BaGa2TeO6 (P63/mmc) was studied in ML-HSE06, where its predicted energy band gap equals 3.9 eV.